Estimates, from a fitted model

Columns: ML-estimated band gap [electronvolts]; ML-estimated bulk modulus [GPa]
YN₅C₃: 4.39 59
Gd₂Se₀.₅₂Te₂.₄₈: 0.86 51
Fm-3m Cs2AgHoCl6: 5.25 26.7
Ba0.3Sr1.7MnWO6: 2.33 136
Sr₂ZrSnO₆: 4.45 156
CeDyMg₂Zn₆S₁₁: 2.45 64
Li3DySb2: 0.53 45.5
Cs₀.₇₅Rb₀.₂₅Pb₂Br₅: 3.54 13.3
CaSnCu₂S₄: 1.86 57
Na3Ga0.85Al0.15Se3: 2.77 24.7
FeTe0.5Mo0.5O4: 2.48 71
Bi₁.₉₆In₀.₀₄Zr₂O₇: 3.07 118
ONi(CN)₄: 4.11 26.8
Sn₀.₄₃Pb₂.₅₇O₄: 2.52 44.9
Gd6MoO12: 3.15 142
EuCd₅Ge₂P₇: 1.13 66
PSI: 2.31 13.2
TlFeGeAuS₄: 1.63 39.5
Ca₁.₃₈Ba₀.₆₂ZnN₂: 1.69 73
Cr(SbS₂)₂: 0.99 33.3
InAl₃Ag₇Ga₃Se₁₄: 2.06 53
MgBi₂S₄: 1.22 41.3
Cs₃NaFeCl₆: 3.24 19.3
CsTi₂SbO₆: 3.15 64